Values estimated by a neural network for possibly hypothetical materials (not first-principles results):

Cr2GeMoWO10 [P21] | ML-r2SCAN+U (remark: without LO-TO splitting) | highest optical phonon frequency at Γ: 836 cm^-1
Ra3Hf3SiSe9S2 [Cc] | ML-r2SCAN+rVV10 (remark: without LO-TO splitting) | highest optical phonon frequency at Γ: 523 cm^-1
In11O12 [P-1] | ML-r2SCAN+U (remark: without LO-TO splitting) | highest optical phonon frequency at Γ: 587 cm^-1
Sr3Ni6Sb4P2O24 [Pc] | ML-PBEsol+U (remark: without LO-TO splitting) | highest optical phonon frequency at Γ: 998 cm^-1
NiCo3O8 [R-3m] | ML-r2SCAN+U (remark: without LO-TO splitting) | highest optical phonon frequency at Γ: 625 cm^-1
K2CdGeSe3S [Cm] | ML-r2SCAN meta-GGA (remark: without LO-TO splitting) | highest optical phonon frequency at Γ: 361 cm^-1
TcSn [P213] | ML-r2SCAN meta-GGA (remark: without LO-TO splitting) | highest optical phonon frequency at Γ: 247 cm^-1
Mg2Zn2TeSe3 [C2] | ML-r2SCAN+rVV10 (remark: without LO-TO splitting) | highest optical phonon frequency at Γ: 288 cm^-1
Mn3CuNiAuO8 [P41] | ML-r2SCAN+U (remark: without LO-TO splitting) | highest optical phonon frequency at Γ: 654 cm^-1
Nb15MoO41 [C2] | ML-r2SCAN meta-GGA (remark: without LO-TO splitting) | highest optical phonon frequency at Γ: 980 cm^-1
TiFe2Co3 [P4/mmm] | ML-r2SCAN meta-GGA (remark: without LO-TO splitting) | highest optical phonon frequency at Γ: 328 cm^-1
Sr3Ti3O8 [Pmma] | ML-r2SCAN meta-GGA (remark: without LO-TO splitting) | highest optical phonon frequency at Γ: 752 cm^-1
AgCuSnF6 [P3] | ML-r2SCAN meta-GGA (remark: without LO-TO splitting) | highest optical phonon frequency at Γ: 507 cm^-1
Nb3As [Pm-3n] | ML-r2SCAN meta-GGA (remark: without LO-TO splitting) | highest optical phonon frequency at Γ: 256 cm^-1
Hf16MgInPO36 [P3m1] | ML-r2SCAN meta-GGA (remark: without LO-TO splitting) | highest optical phonon frequency at Γ: 846 cm^-1
LaB [Cmcm] | ML-r2SCAN meta-GGA (remark: without LO-TO splitting) | highest optical phonon frequency at Γ: 968 cm^-1